Surrogate-model predictions

calcium(111) coating on rutile-type magnesium fluoride (110) by ML-r²SCAN+rVV10 (remark: this method failed a lab check: a work of adhesion's change between two substrates) => ideal work of separation (W_sep) 0.7 J m-2
cubic YPt3(111)/face-centered cubic gold(100) junction by ML-r²SCAN+rVV10 => separation work 2.92 J m-2
B2 thorium monotelluride (110)/hexagonal Nb2AlC(10-10) junction by ML-r²SCAN+rVV10 => separation work 1.88 J m-2
lanthanum(111) coating on Fe2P-type palladium silicide (11−21) by ML-r²SCAN+rVV10 (remark: this method has passed no lab check, and failed one on pairs that react) => ideal work of separation (W_sep) 2.87 J m-2
Cu3Au-type NbIr3(110)/cubic CoGa(111) junction by ML-r²SCAN+rVV10 => separation work 4.64 J m-2
cubic gallium nitride (110)/tetragonal iron trigallide (101) junction by ML-r²SCAN+rVV10 => separation work 2.33 J m-2
hexagonal aluminum diboride (10-12)/NaCl-type thorium monoselenide (100) junction by ML-r²SCAN+rVV10 => separation work 2.4 J m-2
orthorhombic Ir2Si(001)/cubic ZrMo2(110) junction by ML-r²SCAN+rVV10 => separation work 5.26 J m-2
hexagonal nickel arsenide (10-10)/half-Heusler TmNiSb(110) junction by ML-r²SCAN+rVV10 (remark: this method failed a lab check: work of separation) => separation work 1.92 J m-2
tetragonal dititanium nitride (210)/Cu3Au-type NbIr3(111) junction by ML-r²SCAN+rVV10 => separation work 4.6 J m-2
CsCl-type YAg(111)/413 MAX phase AlTi4N3(0001) junction by ML-r²SCAN+rVV10 => separation work 3.13 J m-2
Im-3m Nb(100) on Im-3m Mo(100) by ML-r²SCAN+rVV10 => separation work 5.33 J m-2
fcc copper(111)/orthorhombic Hf3AlN(001) junction by ML-r²SCAN+rVV10 => separation work 3.36 J m-2
rhombohedral aluminum fluoride (01-12)/tetragonal Sr4As2O(001) junction by ML-r²SCAN+rVV10 => separation work 0.64 J m-2
tetragonal manganese aluminum (001)/tantalum nitride (11-20) (P-62m) junction by ML-r²SCAN+rVV10 => separation work 3.51 J m-2
orthorhombic yttrium monosilicide (001)/cubic hafnium dodecaboride (100) junction by ML-r²SCAN+rVV10 => separation work 2.97 J m-2